Values estimated by a neural network for known or invented materials:

## IrTi3S6 in P4/mmm, (212) surface
ML-r2SCAN meta-GGA results
work function: 4.97 eV

## BiHfZr3Te3 in P4, (110) surface
ML-r2SCAN meta-GGA results
work function: 3.68 eV

## Nb7In6 in R-3m, (01-18) surface plane
ML-r2SCAN meta-GGA results
work function: 4.21 eV

## HfMnZn2 in Fm-3m, (110) surface plane
ML-r2SCAN meta-GGA results
work function: 4.37 eV

## Sr3Hf7Bi4 in C2/m, (010) surface plane
ML-r2SCAN meta-GGA results
work function: 3.15 eV

## Sc10Zn33InRuRh in I-42m, (102) surface
ML-r2SCAN meta-GGA results
work function: 3.99 eV

## VFe2Zn in Fm-3m, (311) surface
ML-r2SCAN meta-GGA results
work function: 4.03 eV

## Ag3Sn2Sb in P6_3/mmc, (10-11) surface plane
ML-r2SCAN+rVV10 results
work function: 4.44 eV